{"formula": "BIn2Sb3", "sg": "Cc", "case": "native indium interstitial, Δμ at the growth limit of lowest defect ΔHf", "xc": "ML-r²SCAN+rVV10 with HSE06 band edges", "remark": "further charges may be stable", "defect formation energy at mid-gap [eV]": 2.38}
{"formula": "Cu2SiS3", "sg": "Cc", "case": "native silicon interstitial, Δμ at the growth limit of lowest defect ΔHf", "xc": "ML-r²SCAN with HSE06 band edges", "remark": "further charges may be stable", "defect formation energy at mid-gap [eV]": 3.81}
{"formula": "Zr3O3N2", "sg": "Cm", "case": "substitutional fluorine on the oxygen site, Δμ at the growth limit of lowest defect ΔHf", "xc": "ML-r²SCAN with HSE06 band edges", "remark": "further charges may be stable", "defect formation energy at mid-gap [eV]": -0.33}
{"formula": "SrZn3TiN4", "sg": "I41/a", "case": "strontium on the zinc site, Δμ at the growth limit of lowest defect ΔHf", "xc": "ML-r²SCAN with HSE06 band edges", "remark": "further charges may be stable", "defect formation energy at mid-gap [eV]": 1.78}
{"formula": "Ta2Pt3Se8", "sg": "Pbam", "case": "substitutional niobium on the tantalum site, Δμ at the growth limit of lowest defect ΔHf", "xc": "ML-r²SCAN with HSE06 band edges", "remark": "further charges may be stable", "defect formation energy at mid-gap [eV]": 0.07}
{"formula": "CoGeO3", "sg": "C2/m", "case": "Ge on Co's site, in the growth that favours it most", "xc": "ML-r²SCAN+rVV10 with HSE06 band edges", "remark": "further charges may be stable", "defect formation energy at mid-gap [eV]": 1.70}
{"formula": "BaBi6O4(PO4)4", "sg": "P-1", "case": "Ba vacancy, in the growth that favours it most", "xc": "ML-r²SCAN with HSE06 band edges", "remark": "further charges may be stable", "defect formation energy at mid-gap [eV]": 0.02}
{"formula": "TeO2", "sg": "Pbca", "case": "substitutional fluorine on the tellurium site, Δμ at the growth limit of lowest defect ΔHf", "xc": "ML-r²SCAN+rVV10 with HSE06 band edges", "remark": "further charges may be stable", "defect formation energy at mid-gap [eV]": 2.67}